Calculated results with some random noise added

Q: What does approximate HSE06 give for Al on Si's site next to Al on Si's site in Si-I?
A: The ε(-1/-2) above the valence band maximum is 1.36 eV.

Task: estimate the approximate HSE06 result for the first-neighbour pair formed by the P-on-C substitution and the H interstitial in C (space group Fd-3m) (remark: P_C–H_i(+2) is lower with its parts further apart).
Answer: transition level above valence band (+2/+1) 0.21 eV

Q: What does approximate HSE06 give for the Si_Ga-Si_Ga complex in zinc-blende GaAs?
A: The binding energy when E_F lies at mid-gap is 0 eV.

Task: estimate the approximate HSE06 result for a Cl_O substitution paired with substitutional N on the O sublattice in alpha-Al2O3 (space group R-3c).
Answer: ε(+2/+1) referenced to the valence band edge 0.88 eV